# Estimates from a network trained on simulations for real and hypothetical materials (not simulated directly)

silver selenate (001) (Fddd)
functional: ML-r²SCAN+rVV10
ionization potential: 6.53 eV

O6 Pb2 Ti1 (0001) (P321)
functional: ML-DFT-r2SCAN
ionization potential: 7.61 eV

Cl6 La3 N1 (211) (P-1)
functional: ML-DFT-r2SCAN
ionization potential: 6.41 eV

Cs2CeSc2Se6 (C2/m), (010) surface
functional: ML-r²SCAN+rVV10
ionization potential: 4.57 eV

Al4 As7 Sc1 Te11 Zn5 (110) (P2/c)
functional: ML-r²SCAN+rVV10
ionization potential: 5.11 eV

Br7 Mo3 (100) (P2_1/c)
functional: ML-DFT-r2SCAN
ionization potential: 6.62 eV

Br1 Cl2 F1 Pt1 (100) (P-4)
functional: ML-r²SCAN+rVV10
ionization potential: 7.64 eV

magnesia (100) (Cmmm)
functional: ML-DFT-r2SCAN
ionization potential: 5.38 eV

Rb8CdAl6TcF32 (P-1), (10-1) surface
functional: ML-DFT-r2SCAN
ionization potential: 5.13 eV

B2 Cl2 Ge1 S2 Zn2 (101) (I-4m2)
functional: ML-DFT-r2SCAN
ionization potential: 5.69 eV

Ca(BrS3)2·H2S (011) (P2_1/c)
functional: ML-DFT-r2SCAN
ionization potential: 6.21 eV

Ba1 O8 Te3 (001) (C2/c)
functional: ML-DFT-r2SCAN
ionization potential: 5.82 eV